Calculated results with some random noise added

According to approximate r2SCAN, diffusing As interstitials, q = +1 in Si2N2O (orthorhombic) (remark: At the highest saddle the closed shell isn't the lowest electronic state; If the spin changes on the way, to 2 unpaired electrons, the barrier in r2SCAN could be as low as 0.53 eV; If the spin changes on the way, to 2 unpaired electrons, the barrier in HSE06 could be as low as 0.58 eV) has a migration barrier (along [0 0 1]) of 0.88 eV.